Predictions of a model fitted to DFT for real and hypothetical materials (not first-principles results).

ML-r²SCAN+SOC gives C9H18N4O6 (space group P1) a spin splitting ΔCB of 0.0 meV.